Calculated results with some random noise added

At the approximate HSE06 level, the oxygen–beryllium complex (O(i)–Be(Si)) in 4H-SiC (remark: Be_Si–O_i can rearrange into a lower defect) shows an E_b for Be(Si)¹⁻ + O(i)⁰ -> (Be(Si)-O(i))¹⁻ (positive if bound) of 1.19 eV.